A fitted model's guesses for real and hypothetical materials (not calculations).

[ML-r2SCAN] Na3MgHgSbO6 (C2), neutral O vacancy, O-rich: formation energy = 3.08 eV
[ML-r2SCAN] Hg₃MnSe₄ (I4̄2m, no. 121) (remark: without LO-TO splitting): highest zone-center phonon frequency = 203 cm⁻¹
[ML-r2SCAN+rVV10] RaCaCdCl6 (P1): estimated band gap = 4.62 eV
[ML-r2SCAN+rVV10] a-CuSiTeSe (atomic ratio Cu:Si:Te:Se = 27:13:19:41) (remark: a learned potential made the glass): Young's modulus = 25.5 GPa
[ML-r2SCAN+rVV10] Bi (R3̄m, no. 166), dilute Al solute: heat of solution from its element = 0.83 eV
[ML-r2SCAN+rVV10] Cs2RbBr3 (P-3m1): estimated band gap = 4.90 eV
[ML-r2SCAN] CdGa₂HfP₄(103) surface (I4̄2m, no. 121): ionization potential = 5.39 eV
[ML-HSE06] BO₄Pa (Pmma, no. 51): electronic permittivity = 3.56
[ML-HSE06 + SOC] GaSb/InₓGa₁₋ₓSb (x = 0.125) (substrate: Zn₀.₅₆₂₅Mg₀.₄₃₇₅Te(110)) (remark: this method failed a lab check): hole barrier from the first layer into the second = 0.01 eV
[ML-r2SCAN+rVV10] a-Zr₁₅.₈Al₁₁.₄La₉.₆O₆₃.₂ (remark: a learned potential made the glass): density = 5.14 g/cm³
[ML-r2SCAN+rVV10] Bi₃In₇S₃₆Sc₁₄(210) surface (P1, no. 1): ionization potential = 6.03 eV
[ML-HSE06] B₂CeO₆Rb₃ (P3̄m1, no. 164): estimated band gap = 2.89 eV